Q: What does ML-r2SCAN+U+rVV10 give for Ca3Mn4Cl14 (space group P1)?
A: The m_h is 11.3 mₑ.

Q: What does ML-r2SCAN with HSE06 band edges give for HfIr3/H-terminated diamond(111) (remark: this method failed a lab check)?
A: The Schottky barrier to the conduction band is 4.56 eV.

Task: estimate the ML-r²SCAN result for C4H6O6 (space group P21) (temperature: 300).
Answer: directionally averaged lattice thermal conductivity κ_l at 300 K for a monoisotopic composition (Peierls–Boltzmann equation, r2SCAN) 1.80 W/m·K

Q: What does ML-r²SCAN give for CaBi2SnO6 (space group R3, no. 146)?
A: The bulk modulus is 75 GPa.